Estimates from a network trained on simulations.

With an ML model of the study of adsorption in HSE06 (starting from r2SCAN's structures), we obtain for TlY7N7(1 1 0) (space group P4/mmm, no. 123) a ΔE_ads(CO) at the HSE06 level of -1.7 eV.
With ML-r2SCAN+rVV10, we obtain for ZnNpF3 (space group Pm-3m, no. 221) a bulk modulus K of 98 GPa.
With ML-r2SCAN+rVV10, we obtain for a TaIr3(100)/RbTmO2(0001) stack (remark: this method failed a lab check) a work of separation per unit area of 0.5 J/m2.
Calculations on the (100) surface of Nb4WMo5 (space group P4/mmm) with ML-DFT (r2SCAN) yield a workfunction of 3.7 eV.